Note: every value here is a machine-learned estimate of the named method's result; none was calculated or measured. Some random noise has been added.

ML-r2SCAN puts the segregation energy (minimum dopant energy over interface sites minus its energy within the semiconductor) for an interstitial Hf atom at the boundary between Si(001) and a film of VGe2 (remark: an idealized interface) at about -2.5 eV.
The ML-r2SCAN segregation energy (final minus initial energy as the dopant leaves the semiconductor interior for the best interface site) for interstitial Fe placed at the amorphous HfO2-on-Si(001) interface (remark: an idealized interface; a learned potential made the glass) is about -0.1 eV.
The energy of segregation (dopant at the optimal interface site minus dopant in the semiconductor) for S at a site normally held by Si at the SiGe(001) face beneath a layer of NiGa (remark: an idealized interface), according to ML-r2SCAN, is -1.43 eV.
Property: segregation energy per dopant atom; system: one Al atom in place of a host Si atom in the interfacial region of TaC/Si(110) (remark: an idealized interface); ML-r2SCAN value: -1.5 eV.
The segregation energy (final minus initial energy as the dopant leaves the semiconductor interior for the best interface site) that ML-r2SCAN assigns to interstitial Zn at the junction of amorphous Ga2O3 and Ge(001) (remark: an idealized interface; a learned potential made the glass) is about -3.18 eV.
ML-r2SCAN predicts the segregation energy (best interface site versus semiconductor bulk, negative values favour pile-up) for interstitial Zn located at the Si(110)/NiB boundary (remark: an idealized interface) to be -1.9 eV.
The segregation energy per dopant atom that ML-r2SCAN assigns to one In atom in place of a host Si atom at the boundary between Si(001) and a film of amorphous Ga0.7La0.3O1.5 (remark: an idealized interface; a learned potential made the glass) is -0.3 eV.
The dopant segregation energy that ML-r2SCAN assigns to the Zn-on-Si substitution at an interface site in the Gd/Si(001) stack (remark: an idealized interface) is about -2.38 eV.
For a system consisting of an extra Pt atom between lattice sites at the interface of Si(110) with an overlayer of Nb (bcc) (remark: an idealized interface), the ML-r2SCAN interfacial segregation energy is about -2.7 eV.
Density functional theory with ML-r2SCAN puts the interfacial segregation energy (energy at the preferred interface site, taking the semiconductor interior as zero) for Bi on the Si sublattice at the Si(110) face beneath a layer of V (remark: an idealized interface) at -1.3 eV.
When an interface between PtGe and Si(111) containing a substitutional B atom (remark: an idealized interface) is treated with ML-r2SCAN, the interface segregation energy is -0.6 eV.
For an interstitial Ni atom located at the Ge(111)/Ti3Ir (relaxed from COD 1537950) boundary (remark: an idealized interface), we find the ML-r2SCAN segregation energy (dopant energy at the best interface site minus that inside the semiconductor) to be -1.84 eV.
For the B interstitial at the buried interface of amorphous Al0.6Hf0.4O1.7-covered SiGe(001) (remark: an idealized interface; a learned potential made the glass), ML-r2SCAN gives the dopant segregation energy (positive if the dopant prefers the semiconductor interior to every interface site) as -2.38 eV.
In this work, the segregation energy (energy change on moving the dopant from inside the semiconductor to its most stable interface site) for Sb occupying one Ge site at the interface of Mo3Ge on Ge(001) (remark: an idealized interface) at the ML-r2SCAN level is -1.4 eV.
Here the best-site segregation energy (interface minus semiconductor interior) for N at an interstitial site in the interfacial region of ScNiGa2/Si(001) (remark: an idealized interface) is given by ML-r2SCAN as about -2.5 eV.
In the ML-r2SCAN description of an interstitial Ag atom at the buried interface of Cu-covered Si(001) (remark: an idealized interface), the segregation energy (final minus initial energy as the dopant leaves the semiconductor interior for the best interface site) is about -2.2 eV.
